Estimates, from a fitted model

Table. ML-estimated energy gap [eV].
MgFeBr$_{3}$ (magnesium iron bromide), 3.11
InP$_{0.95}$Sb$_{0.05}$, 1.23
LiTi2N3, 1.29
Na$_{3}$Sr$_{2}$Mn$_{4}$As$_{5}$ (sodium strontium manganese arsenide), 0.79
Al$_{4}$SiO$_{4}$, 3.59
Li2Ru2O7, 0.17
In$_{4}$SnSe$_{7}$ (indium tin selenide), 1.76
RbAsPbO4, 3.89
BPb$_{6}$Br$_{0.8}$Cl$_{0.2}$O$_{7}$, 2.89
Ba$_{1.2}$Eu$_{0.001}$N$_{0.799}$Br, 1.71
Mn(BiO$_{2}$)$_{2}$, 2.16
Co$_{2}$Cu$_{3}$O$_{6}$ (cobalt copper oxide), 1.23
TaBi$_{3}$O$_{7}$ (tantalum bismuth oxide), 2.74
Dy$_{0.1}$La$_{1.9}$O$_{3}$ (dysprosium lanthanum oxide) (P$\bar{3}$m1), 5.40
Cs$_{2}$P$_{2}$PdS$_{6}$, 2.13
Ga2CBr2 (P-3m1), 2.52
GeSe$_{0.99}$O$_{0.01}$, 1.18
La$_{2}$PtO$_{4}$ (lanthanum platinum oxide), 1.36
Sr$_{2}$NdNbO$_{6}$ (strontium neodymium niobium oxide), 3.88
SnH$_{6}$C$_{1.9}$B$_{0.1}$S, 3.56
Ca2ZnP2, 1.85
CeZn$_{0.97}$Cu$_{0.03}$PO, 1.22
Cu0.675Ga0.62Ge0.3285Si0.0365S2, 2.34
InSb0.2P0.8, 0.91